Machine-learning estimates, not calculations

Formula; Symmetry; Case; Theory; Remark; E_c − ε(1-/2-) [eV]
4H-carborundum; #186; N–Al defect pair (N_Si–Al_Si); surrogate HSE06 hybrid DFT; shallow levels aren't counted; 0.18